Neural-network predictions for possibly hypothetical materials

amorphous Si66Sr27N7 oxide was studied in ML-r²SCAN (remark: a learned potential made the glass), where its static dielectric constant ε$_{0}$ equals 6.95. Within ML-r²SCAN, amorphous C70B25K5 oxide (remark: a learned potential made the glass) is found to have a static dielectric constant ε$_{0}$ of 4.75. a-Ga$_{0.52}$Sn$_{0.29}$In$_{0.19}$O$_{1.645}$ was studied in ML-r²SCAN (remark: a learned potential made the glass), where its static dielectric constant ε$_{0}$ equals 13.5. a-Ti$_{0.68}$Ca$_{0.32}$O$_{x}$N$_{y}$ (N/(N+O) = 0.14) was studied in ML-r²SCAN (remark: a learned potential made the glass), where its static dielectric constant ε$_{0}$ equals 23.8.